Estimates, from a fitted model

Columns: ML-estimated index of refraction; ML-estimated Vickers hardness [HV]; ML-estimated melting point [K]
In0.84Ga0.16P = 3.13 533 1285
Mg0.5TeCd0.5 = 2.47 95 1254
LaFeF6 = 1.59 306 1086
CaSm2O4 = 2.01 681 2355
ordered Ba0.5Sr0.5CO3 = 1.64 293 1347
Rb2CuBr4(Cs2O)2 = 1.70 109 767
BeAl1.99Cr0.01O4 = 1.74 1813 2232
Rb2Cd2Cr3O12 = 1.91 307 1052
Mg2.87Fe0.13P2O8 = 1.55 663 1575
Ba3Hf2F14 = 1.52 229 1180
CsH4OF3 (Pm-3m) = 1.36 73 408
AgON = 2.14 153 524
SrICl = 1.89 59 975
Ti0.95Hf0.05CdO3 = 2.36 707 1683
Ni(BrO3)2 = 1.83 324 678
Na2PtF6 = 1.50 198 835